Se₀.₄₈Sb₀.₃₂As₀.₂ glass by ML-r2SCAN+D3 (remark: a learned potential made the glass) -> formation energy -0.09 eV/atom
amorphous As36Sb2Se26Te36 by ML-r2SCAN+D3 (remark: a learned potential made the glass) -> formation energy 0.05 eV/atom
amorphous Ge16Te38Se46 by ML-r2SCAN+D3 (remark: a learned potential made the glass) -> formation energy -0.03 eV/atom
As₀.₃₈Si₀.₂₇Se₀.₂₂Ga₀.₁₃ glass by ML-r2SCAN+D3 (remark: a learned potential made the glass) -> formation energy -0.21 eV/atom
Ge₀.₅₁Se₀.₃₈Te₀.₁₁ glass by ML-r2SCAN+D3 (remark: a learned potential made the glass) -> formation energy -0.07 eV/atom
Te₀.₃₉Se₀.₂₉Ge₀.₂₂Ga₀.₁ glass by ML-r2SCAN+D3 (remark: a learned potential made the glass) -> formation energy -0.13 eV/atom
Se₀.₄₁Ge₀.₃₅As₀.₂₄ glass by ML-r2SCAN+D3 (remark: a learned potential made the glass) -> formation energy -0.06 eV/atom
amorphous As82La18 oxide by ML-r2SCAN (remark: a learned potential made the glass) -> formation energy -2.12 eV/atom
Ge₀.₅₄Y₀.₄₆O₁.₇₇ glass by ML-r2SCAN (remark: a learned potential made the glass) -> formation energy -2.83 eV/atom
Se₀.₅₇Te₀.₂₉Sb₀.₁₄ glass by ML-r2SCAN+D3 (remark: a learned potential made the glass) -> formation energy 0.02 eV/atom
Sb₀.₈₄As₀.₁Ge₀.₀₆ glass by ML-r2SCAN+D3 (remark: a learned potential made the glass) -> formation energy -0.01 eV/atom
amorphous Ge10Al13Ga5Se72 by ML-r2SCAN+D3 (remark: a learned potential made the glass) -> formation energy -0.34 eV/atom
amorphous Se25Sb14Ge10Te51 by ML-r2SCAN+D3 (remark: a learned potential made the glass) -> formation energy -0.02 eV/atom
amorphous Ga19Te81 by ML-r2SCAN+D3 (remark: a learned potential made the glass) -> formation energy -0.07 eV/atom
Ga₀.₆₄As₀.₃₆ glass by ML-r2SCAN+D3 (remark: a learned potential made the glass) -> formation energy -0.40 eV/atom
amorphous Ga90Ta10 oxide by ML-r2SCAN (remark: a learned potential made the glass) -> formation energy -2.34 eV/atom
amorphous Ti71Si23Y6 oxide by ML-r2SCAN (remark: a learned potential made the glass) -> formation energy -2.93 eV/atom
amorphous Ge33Te67 by ML-r2SCAN+D3 (remark: a learned potential made the glass) -> formation energy 0.07 eV/atom
Te₀.₄₉As₀.₂₇Ga₀.₂₄ glass by ML-r2SCAN+D3 (remark: a learned potential made the glass) -> formation energy -0.11 eV/atom
In₀.₄₆Si₀.₃₈Y₀.₁₆O₁.₆₉ glass by ML-r2SCAN (remark: a learned potential made the glass) -> formation energy -2.68 eV/atom
amorphous As80Ta20 oxide by ML-r2SCAN (remark: a learned potential made the glass) -> formation energy -2.06 eV/atom
silicon strontium titanium oxynitride glass (Sr/(Si+Sr+Ti) = 0.08, Ti/(Si+Sr+Ti) = 0.06, N/(N+O) = 0.2) by ML-r2SCAN (remark: a learned potential made the glass) -> formation energy -2.53 eV/atom
amorphous Sb23Ge12Se46S19 by ML-r2SCAN+D3 (remark: a learned potential made the glass) -> formation energy -0.19 eV/atom
amorphous Si47Sr29Ti24 oxide by ML-r2SCAN (remark: a learned potential made the glass) -> formation energy -3.13 eV/atom
Si₀.₇₄Y₀.₁₉Ti₀.₀₇O₁.₉₁ glass by ML-r2SCAN (remark: a learned potential made the glass) -> formation energy -3.09 eV/atom
Y₀.₃₇Mg₀.₃₃Ta₀.₃O₁.₆₄ glass by ML-r2SCAN (remark: a learned potential made the glass) -> formation energy -3.20 eV/atom
La₀.₅₇Ti₀.₂₃Si₀.₂O₁.₇₂ glass by ML-r2SCAN (remark: a learned potential made the glass) -> formation energy -3.44 eV/atom
amorphous Si79La15Sc6 oxide by ML-r2SCAN (remark: a learned potential made the glass) -> formation energy -3.08 eV/atom
amorphous Ge35Ga9Te44Se12 by ML-r2SCAN+D3 (remark: a learned potential made the glass) -> formation energy -0.06 eV/atom
S₀.₄₈Ge₀.₃₉Ga₀.₁₃ glass by ML-r2SCAN+D3 (remark: a learned potential made the glass) -> formation energy -0.27 eV/atom
Si-Al-Mg-O glass (cation ratio Si:Al:Mg = 68:24:8) by ML-r2SCAN (remark: a learned potential made the glass) -> formation energy -2.95 eV/atom
Ta₀.₄₁Al₀.₂₈Si₀.₂₇Mg₀.₀₄O₂.₀₂ glass by ML-r2SCAN (remark: a learned potential made the glass) -> formation energy -2.98 eV/atom